Rough figures, taken from calculations and perturbed at random.

With exchange and correlation described by approximate HSE06, the metastable transition level below conduction band (+2/+1) for a substitutional C impurity at the O site paired with a substitutional Zn impurity at the Ga site in β-Ga2O3 (C2/m) is about 1.10 eV.
Note that the approximate r2SCAN+rVV10 with HSE06 band edges electron barrier from the lower sheet into the upper for 1L-BN/1L-GaSe is about 2.4 eV.
The approximate HSE06 result for the binding energy (positive if they attract) (Mg_Ga(-1) + Mg_Ga(-1) → Mg_Ga–Mg_Ga(-2)) of a substitutional Mg impurity at the Ga site paired with a substitutional Mg impurity at the Ga site in hexagonal GaN is about -0.42 eV.
Property: segregation energy (from the interior of In0.25Ga0.75N); system: Mn_Ga or Mn_In at the In0.25Ga0.75N/GaN(0001) interface (2.85 × 10¹⁴ atoms per square centimeter) (remark: a nearly equal site gives another shift); approximate HSE06 value: 0.04 eV.
For a substitutional N impurity at the O site paired with a substitutional Ti impurity at the In site in cubic In2O3, approximate HSE06 gives the transition level below conduction band (+3/+2) as about 1.55 eV.
Going by approximate HSE06, the transition level below conduction band (+2/0) for O on N's site next to O on N's site in BN (F-43m) should be 1.78 eV.
Checked the approximate HSE06 binding energy (positive if they attract) (between neutral defects) for a substitutional Zn impurity at the Sn site paired with an interstitial H atom in cassiterite (SnO2) and got 3.29 eV.
We report the approximate HSE06 binding energy (positive if they attract) (between neutral defects) for a substitutional F impurity at the O site paired with a substitutional Sr impurity at the Hf site in hafnium oxide HfO2 (Pca21) as 4.70 eV.
As for interstitial F at the Ge/Si(110) interface (1.59 × 10¹⁴ atoms per square centimeter), the partition energy (inside Ge less inside Si) with approximate r2SCAN comes out at 0.06 eV.
The approximate r2SCAN number for the migration barrier (in all three dimensions) of Si_{i} migration in diamond-cubic C (net charge 0, unpaired electrons: 2) (remark: If the spin changes on the way, to 0 unpaired electrons, the barrier in r2SCAN could be as low as 4.75 eV; If the spin changes on the way, to 0 unpaired electrons, the barrier in HSE06 could be as low as 4.83 eV, or lower if opposite spins part) is 6.23 eV.
The approximate r2SCAN prediction for the binding energy (positive if they attract) (Ga_Si(-1) + N_C(+1) → Ga_Si–N_C(0)) of a substitutional Ga impurity at the Si site paired with a substitutional N impurity at the C site in 4H-SiC is 0.71 eV.
Note on a substitutional Sn impurity at the Hf site paired with an O self-interstitial in monoclinic HfO2 (P21/c): transition level below conduction band (+1/0) with approximate HSE06 is about 4.91 eV.
Our approximate r2SCAN+rVV10 with HSE06 band edges estimate of the electron barrier from the lower sheet into the upper for BN on WTeSe is about 2.9 eV.
